However they are worded, all statements below give machine-learned estimates of the named method's results, not calculations or measurements. Some random noise has been added.

With the ML-predicted HSE06 functional, the defect-pair binding energy for the nearest-neighbour configuration of As on the O sublattice and P occupying one O site in InGaZnO4 (P2/m) (remark: all defects neutral) works out to 1.1 eV.
For Si occupying one P site and S substituting for P side by side in zinc-blende InP, the neutral complex binding energy expected from ML-predicted HSE06 is 1.54 eV.
With the ML-predicted r2SCAN+rVV10 functional, the work of separation (relaxed separated slabs minus the joined interface, per unit area, with the impurity on its preferred side) for the interface between Nb(110) and Ti2N(111) (anti-rutile structure) containing an amount of Zr equivalent to 0.62 ML (remark: this method has passed no lab check, and failed one on pairs that react) works out to 2.7 J/m².
The short answer is that the ML-predicted HSE06 neutral-state binding energy for the H interstitial paired with one Pt atom in place of a host Sn atom at nearest-neighbour distance in SnO2 is 2.1 eV.
Note that the ML-predicted HSE06 defect-pair binding energy for a complex of the Ru interstitial and a single F atom replacing Si at nearest-neighbour separation in Si (remark: all defects neutral) is 3.00 eV.
We report the ML-predicted HSE06 pairing energy (isolated neutral defects minus neutral pair, positive if bound) for an interstitial S atom in the first coordination shell of the Sn_Ge substitutional defect in SiGe, ordered as zinc blende (the real alloy is random) as 0.13 eV.
Method: ML-predicted HSE06; property: interstitial detachment energy (cost of moving the added interstitial far from the cluster, all species neutral); structure: the Fe interstitial added to a single Zn2V defect in Si; value: 2.47 eV.
In the case of a single Cr interstitial where ZrW2 (relaxed from COD 1540828) meets Si(001) (remark: an idealized interface), the bulk-to-interface transfer energy (dopant energy at the best interface site minus that in the semiconductor) from ML-predicted r2SCAN is about -2.4 eV.
Next is Ag(111) on Mo-ended Mo3Si(001) (A15 structure) with C at 1/3 monolayer coverage trapped beneath the film (remark: this method has passed no lab check, and failed one on pairs that react), where ML-predicted r2SCAN+rVV10 puts the relaxed separation energy per unit area at 1.8 J/m2.
Result for the Ru interstitial and Pd substituting for Zr side by side in ZrO2, ML-predicted HSE06 level, binding energy (drop in energy from two distant neutral defects to one neutral pair): 4.7 eV.
Question: For germanium containing the Co interstitial attached to the vacancy-centred SnV cluster, what is the neutral-interstitial binding energy in ML-predicted HSE06? Answer: about 3.3 eV.
Within the ML-predicted HSE06 approximation, the interstitial detachment energy (cost of moving the added interstitial far from the cluster, all species neutral) for the vacancy-centred Be3V cluster in Si (Fd-3m) after capturing one C atom in an interstitial position takes the value 3.6 eV.
Question: For the Te_O substitutional defect directly beside the Mn_Sc substitutional defect in Sc2O3 (remark: all defects neutral), what is the defect-defect binding energy in ML-predicted HSE06? Answer: 1.9 eV.
